monoclinic AsH₂₅C₁₂N₁₀O₅ (P2₁)
functional: ML-HSE06+D3
predicted band gap: 5.09 eV

monoclinic Ge₂O₆Rb₅Te (C2/m)
functional: ML-DFT-HSE06
predicted band gap: 1.75 eV

tetragonal CeCl₈Li₂Sr (I-4)
functional: ML-DFT-HSE06
predicted band gap: 2.62 eV

rhombohedral O₁₂Sc₄Zr₃ (R3)
functional: ML-DFT-HSE06
predicted band gap: 5.85 eV

cubic CaMgSi (F-43m)
functional: ML-DFT-HSE06
predicted band gap: 0.82 eV

hexagonal H₉TcZr (P6₃/mmc)
functional: ML-DFT-HSE06
predicted band gap: 0.00 eV

triclinic Br₁₂Ca₃Cs₅I₂Y (P-1)
functional: ML-G0W0 with spin-orbit coupling
predicted band gap: 6.52 eV

triclinic S₂SbTe (P1)
functional: ML-DFT-HSE06
predicted band gap: 1.11 eV

tetragonal Be₂K₂Na₄O₅ (P4₂/mnm)
functional: ML-DFT-HSE06
predicted band gap: 4.03 eV

monoclinic GeO₁₈P₃Si₂Tl₃ (Pm)
functional: ML-DFT-HSE06
predicted band gap: 2.80 eV

rhombohedral CdNiO₂ (R-3m)
functional: ML-DFT-HSE06
predicted band gap: 1.94 eV

monoclinic GeMn₄Se₂ (C2/m)
functional: ML-DFT-HSE06
predicted band gap: 1.16 eV

tetragonal CoFeGe₂Sc (I-4m2)
functional: ML-DFT-HSE06
predicted band gap: 0.00 eV

monoclinic F₆K₃Sc (P2₁/c)
functional: ML-DFT-HSE06
predicted band gap: 9.22 eV

Na2MgGeTe2Se2 (P-421m)
functional: ML-HSE06+D3
predicted band gap: 1.61 eV

KNaSr2Hf2Ta2N8 (P4mm)
functional: ML-DFT-HSE06
predicted band gap: 1.54 eV